Estimated by a model fitted to DFT

| crystal | symmetry | system | method | remark | result |
|---|---|---|---|---|---|
| α-Al2O3 | - | substitutional iron on the aluminum sublattice paired with substitutional lanthanum on the aluminum sublattice | ML-predicted HSE06 | - | neutral complex dissociation energy 0.31 eV |
| 4H-SiC | - | F_Si-Ge_Si complex | ML-HSE06 | shallow levels aren't counted | E(-1/-3) − E_VBM 3.13 eV |
| h-BN | - | Ta on B's site next to interstitial H | surrogate HSE06 | - | binding energy for all-neutral constituents 3.57 eV |
| hexagonal La2O3 | - | Nb_La substitution paired with tungsten in place of one lanthanum atom | surrogate HSE06 | - | binding energy of the complex formed via Nb_La(0) + W_La(-2) → Nb_La–W_La(-2) 0.88 eV |
| zinc-blende GaP | - | In on the Ga sublattice as a nearest neighbour of a single C atom replacing Ga | surrogate HSE06 | shallow levels aren't counted | transition level above valence band (+1/0) 1.57 eV |
| orthorhombic Si2N2O | - | C on N moving with a neighbouring V_N in the +2 charge state | estimated HSE06 | - | migration barrier 4.02 eV |
| rutile SnO2 | P42/mnm | nearest-neighbor pair of interstitial Cu and a V_O vacancy | estimated HSE06 | shallow levels aren't counted | ε(+3/+1) above the valence band maximum 1.76 eV |
| hafnon, HfSiO4 | - | complex of Be on the Hf site and a K_i interstitial | ML-HSE06 | - | equilibrium binding energy at mid-gap 2.08 eV |